ML estimates for possibly hypothetical materials (not simulated directly)

With ML-r²SCAN+rVV10, we obtain for CuGa5SeS7 in P-3m1 an estimated band gap of 0.5 eV. With ML-r²SCAN, we obtain for NbMo4Pt in F-43m an estimated band gap of 0.0 eV. Calculations on In2AuSi2 in P4/mbm with ML-r²SCAN yield an estimated band gap of 0.0 eV. With ML-r²SCAN, we obtain for CaRuB4 in Cmmm an estimated band gap of 0.0 eV. With ML-r²SCAN, we obtain for ordered Sc2TaRe3Mo1.5W2.5 in R-3m an estimated band gap of 0.0 eV. With ML-r²SCAN, we obtain for Al2SnO4 in Pc an estimated band gap of 3.5 eV. Calculations on C8H28Cu2N12O6Te6 in P-1 with ML-r²SCAN+rVV10 yield an estimated band gap of 1.1 eV. Calculations on CoZn3 in Pm-3m with ML-r²SCAN yield an estimated band gap of 0.0 eV. Calculations on Th2Sc7Bi4Mo2C5 in I4mm with ML-r²SCAN yield an estimated band gap of 0.0 eV. Calculations on HfZr9Mn9Al11 in R3m with ML-r²SCAN yield an estimated band gap of 0.0 eV. Calculations on Rb2LiGeAs2 in Ibam with ML-r²SCAN+rVV10 yield an estimated band gap of 0.0 eV. With ML-r²SCAN+U, we obtain for Ba3Fe4Ru6O24 in P-1 an estimated band gap of 0.5 eV.